Predictions of a model fitted to DFT for possibly hypothetical materials (not calculations):

MgRuTaO6 (space group P42nm) was studied in ML-HSE, where its predicted band gap equals 2.15 eV. Sb32O47Te (space group P42/mmc, tetragonal) was studied in ML-HSE, where its predicted band gap equals 2.37 eV. Rb2NaGaI4 (space group P2/m, monoclinic) was studied in ML-HSE, where its predicted band gap equals 3.71 eV. Within ML-HSE, Ag6Au2Te3S (space group C2, monoclinic) is found to have a predicted band gap of 0.61 eV. Within ML-HSE, MgCdSb4 (space group C2, monoclinic) is found to have a predicted band gap of 0.99 eV. Ag3NbO4 (space group P-1, triclinic) was studied in ML-HSE, where its predicted band gap equals 2.12 eV. Within ML-HSE, Cs9Cr31Te30 (space group P1) is found to have a predicted band gap of 0.23 eV. Sc3CS3 (space group P21/m, monoclinic) was studied in ML-HSE, where its predicted band gap equals 0.00 eV. Within ML-HSE, Fr3TiBiBr9 (space group Pmm2, orthorhombic) is found to have a predicted band gap of 2.46 eV. NaSrCeNbO6 (space group F-43m, cubic) was studied in ML-HSE, where its predicted band gap equals 3.81 eV. Within ML-HSE, Ca3TcN4 (space group Pmn21, orthorhombic) is found to have a predicted band gap of 1.08 eV. Ti2MnNb4VSe16 (space group P1, triclinic) was studied in ML-HSE, where its predicted band gap equals 0.00 eV. Within ML-HSE, BaIn2Te4 (space group Cm, monoclinic) is found to have a predicted band gap of 1.53 eV. CdZnTeSe (space group I212121, orthorhombic) was studied in ML-HSE, where its predicted band gap equals 1.66 eV. Sc2CBr2 (space group P-3m1, trigonal) was studied in ML-HSE, where its predicted band gap equals 1.31 eV. CeAgO(NbO4) (space group C2/c, monoclinic) was studied in ML-HSE, where its predicted band gap equals 3.08 eV. Within ML-HSE, Cs3Rb3Sn2F14 (space group P21/c, monoclinic) is found to have a predicted band gap of 7.32 eV. Within ML-HSE, K3AgS2 (space group R-3c) is found to have a predicted band gap of 3.33 eV. Rb4CuIn5S10 (space group P-1, triclinic) was studied in ML-HSE, where its predicted band gap equals 2.56 eV. C10H7NS (space group P-1) was studied in ML-HSE, where its predicted band gap equals 3.28 eV. Ca2TeO5 (space group R3) was studied in ML-GW (G0W0 from r2SCAN), where its predicted band gap equals 5.43 eV. Y2Hf2O5S2 (space group I4/mmm, tetragonal) was studied in ML-HSE, where its predicted band gap equals 3.53 eV. Sb2TeF8 (space group C2/m) was studied in ML-HSE, where its predicted band gap equals 3.38 eV. K2Sr2OSe2 (space group C2/m, monoclinic) was studied in ML-HSE, where its predicted band gap equals 3.32 eV.